## Bi₆Mg₆Te₁₀S₅ in P-3m1, trigonal
ML-r2SCAN meta-GGA results
predicted band gap: 0.87 eV

## Au₄P₃Ga in I4/mmm, tetragonal
ML-r2SCAN meta-GGA results
shear modulus: 26.0 GPa

## melt-quenched amorphous La₀.₄₉Nb₀.₃₁Y₀.₂O₁.₈₁
ML-r2SCAN meta-GGA results
remark: a learned potential made the glass
static dielectric constant: 22.9

## crystalline Sc on amorphous Al2O3 with 2 O/nm² between them
ML-r2SCAN meta-GGA results
remark: a learned potential made the glass; this method failed a lab check
effective work function: 3.31 eV